formula  functional  unrelaxed work of adhesion [J/m^2]
SnS₂ monolayer supported on Cu(111)  ML-r2SCAN+rVV10  1.96